We used a machine-learned model to estimate what the named method would give for every value below; these are not calculations or measurements. Some random noise has been added.

If you need the relaxed adhesion energy (work per area to split the interface, minimized over which surface keeps the impurity) for IrO2(110) coated with Pd(111), with chlorine at a dose of 1.0e15 cm^-2 at the boundary (remark: not checked against measurements), ML-estimated r2SCAN meta-GGA gives 1.0 J m⁻².
Within the ML-estimated HSE06 hybrid DFT approximation, the binding energy (positive if they attract) (between neutral defects) for the Br–Cl complex (Br$_{Si}$–Cl$_{Si}$) in Si takes the value about 2.8 eV.
The value we adopt for the ML-estimated HSE06 hybrid DFT binding energy (positive if they attract) (between neutral defects) of Cr on Ge's site next to interstitial C in diamond-cubic Ge (Fd-3m) is 2.92 eV.
As for a pair made of a gallium-site vacancy and a barium-on-gallium substitution in gallium antimonide-I, the pairing energy (positive means attraction) for neutral pair from neutral constituents with ML-estimated HSE06 hybrid DFT comes out at 1.4 eV.
The ML-estimated r²SCAN+rVV10 data give the work of separation for MgTiO3(10-14) coated with Sb(0001), with 8.0 atoms/nm² of carbon at the boundary (remark: this method failed a lab check: a work of adhesion's change between two substrates) as 0.6 J m⁻².
Evaluating the binding energy (positive if they attract) (between neutral defects) for interstitial C next to interstitial S in monoclinic ZrO2 (P21/c) with ML-estimated HSE06 hybrid DFT gives about 1.37 eV.
The table lists the ML-estimated HSE06 hybrid DFT binding energy of the complex (> 0 is attractive) for neutral pair from neutral constituents for the v_Zn–Ge_Zn center in zinc-blende ZnS as about 4.93 eV.
Density functional theory with ML-estimated HSE06 hybrid DFT puts the association energy (neutral defects, positive = bound) for the complex formed by a F substitutional on O and a Si substitutional on O (F_{O}–Si_{O}) in bixbyite In₂O₃ at 0.5 eV.
The table lists the ML-estimated HSE06 hybrid DFT trap binding energy (last interstitial only, all species neutral, positive if trapped) for an interstitial nitrogen atom bound to the In2V complex in diamond-cubic Ge as 4.1 eV.
We consider the H-Li pair (H_O–Li_i) in o-HfO2 (Pca21, #29), for which the ML-estimated HSE06 hybrid DFT binding energy (neutral pair from neutral constituents, isolated defects minus complex) is 2.90 eV.
System: F on S's site next to interstitial C in 2H-MoS2 (P63/mmc); functional: ML-estimated HSE06 hybrid DFT; association energy for neutral pair from neutral constituents (isolated defects minus complex): 2.4 eV.
